Estimates, from a fitted model

For each compound: ML-estimated highest optical mode frequency [cm⁻¹]; ML-estimated elastic modulus [gigapascals]; ML-estimated heat of formation [eV/atom]; ML-estimated Debye temperature θ_D [K]; ML-estimated heat conductivity [W/(m K)]
Cs2NiH4: 1824, 15.0, -0.26, 150, 1.15
Eu0.91Pb0.09O: 305, 127, -3.02, 320, 1.77
NaScZnAg2F8: 596, 58, -2.70, 300, 0.89
NdEuO3: 547, 164, -3.60, 370, 3.62
KB(MoO4)2: 1212, 41.4, -2.16, 290, 2.60
Li2CF6: 1250, 29.9, -2.64, 340, 2.22
Mo2K0.1N0.9: 614, 258, -0.25, 420, 17.0
Na3VH16O12: 2951, 32.3, -1.31, 400, 1.51